CuZnFeF$_6$ [#15]
functional: ML-r2SCAN+U
separation of the two highest valence bands in the VBM spin channel: 0.003 eV

Ba$_2$PtAl [#160]
functional: ML-r2SCAN
E$_{coh}$: 4.02 eV atom⁻¹

Hf$_3$Co$_2$Zn$_3$ [#189]
functional: ML-r2SCAN
reflectivity at 633 nm: 55.9 %

Cd$_2$SrRuO$_5$ [#36]
functional: ML-r2SCAN+U shifted to the HSE06 gap
direct-transition absorption onset at α = 1 × 10⁴ cm⁻¹: 2.18 eV

cubic Si(110) with a trigonal BeF$_2$(10$\bar{1}$0) overlayer, lattice match 2
functional: ML-r2SCAN+rVV10
minimum atom–atom distance between film and substrate: 1.72 Å

BaMgAs2 [Fmm2]
functional: ML-r2SCAN
r.m.s. Fermi speed: 3.39 ×10⁵ m/s

Li$_7$Zn$_2$ [#164]
functional: ML-r2SCAN
solar absorptance α$_s$ (opaque): 14.9 %

Na4Ga3Zr3O12Br [P-43n]
functional: ML-r2SCAN
slope of E$_g$ versus pressure: 66 meV/GPa

Ni$_2$Ge [#139]
functional: ML-r2SCAN
interband ε$_2$ at 0.5 eV: 32.3

Ti$_5$Cr$_4$Cu [#123]
functional: ML-r2SCAN
interband ε$_2$ at 1 eV: 28.9

CaAu$_3$Al$_2$ [#62]
functional: ML-r2SCAN
DOS(E$_F$): 0.349 per eV per atom

MnMoF$_6$ [#12]
functional: ML-r2SCAN+U
separation of the two highest valence bands in the VBM spin channel: 0.082 eV

Ca$_2$PoI$_2$ [#166]
functional: ML-r2SCAN + SOC
energy separation of the spin-split valence bands: 0.00 meV

Cs$_6$Rb$_2$HfSnO$_8$ [#2]
functional: ML-r2SCAN
ratio of bulk to shear moduli (K/G): 2.50

P63/mmc AuSn(10-10) on Pnma ThS2(100)
functional: ML-r2SCAN+rVV10 with HSE06 band edges
remark: this method failed a lab check
hole Schottky barrier: 1.67 eV

C24H14F12N4O8Co2 [P-1]
functional: ML-r2SCAN+rVV10
E$_{CB2}$ − E$_{CB1}$: 0.13 eV